Estimates, from a fitted model

# ML-estimated energy gap [electron volts]
CaZn$_2$TeH$_5$Rh = 1.91
Al$_{0.06}$Ga$_{0.94}$N = 3.45
CsCdGaS3 = 3.27
AlSeCl$_4$ = 3.21
ScAgTe2 = 0.79
TlCdBr2.75Cl0.25 = 3.31
Al0.98Si0.02N = 6.13
BrCu$_{0.8}$B$_{1.2}$ = 2.58
Cu$_{1.92}$O$_{0.81}$Se$_{0.09}$N$_{0.18}$ = 2.01
Te$_{0.73}$PbSe$_{0.27}$ = 0.26
CdTi$_{0.05}$Sn$_{0.95}$O$_3$ = 3.36
monoclinic HC$_3$Ir$_3$F (P2$_1$/c) = 1.72
tetragonal Y$_2$Ru$_2$S$_2$O$_5$ (I4/mmm) = 0.84
Na$_{2.85}$P$_{0.15}$ZnAl$_5$O$_{10}$ = 5.15
K3FeTe3 = 1.29
monoclinic AgAuSe$_4$ (P2$_1$/m) = 0.67
Cu$_6$Sm$_3$Co$_3$O$_{14}$ = 1.34
Sm3Tm5O12 = 5.10
Ge(Sc$_3$O$_5$)$_4$ = 5.89
ordered In$_{0.2}$Ga$_{0.8}$Sb = 0.54
Nd$_4$Sm$_2$Sn$_3$Te$_3$S$_{12}$ = 1.15
CsLa$_3$Zn$_4$O$_9$ = 3.75
trigonal Sn$_{0.8}$Co$_{0.2}$S$_2$ (P$\bar{3}$m1) = 1.64
CrSi3B2Pb6O18 = 2.72
TiGeO$_4$ = 3.48
Y3Al0.98Ga0.02S6 = 3.07
Zn0.98Cd0.02In2Se4 = 1.84
monoclinic Gd$_{0.85}$Ga$_{0.15}$S$_2$ (P2$_1$/c) = 2.32
Cd$_{0.55}$Hg$_{0.45}$Se = 0.73
praseodymium silver fluoride (PrAg2F5) = 4.13
HgZn2.4Ni0.6O4 = 2.29
Bi1.95Mg0.05Se3 = 0.42